Estimates for ideal, clean interfaces

1. Fm-3m ScSe(100) deposited on Pnma CaSnO3(001): ML-r²SCAN+rVV10 (remark: this method failed a lab check: work of separation) work of separation 2.45 J/m²
2. Fm-3m Rh2P(100) deposited on Fdd2 Y3Ge5(011): ML-r²SCAN+rVV10 work of separation 4.34 J/m²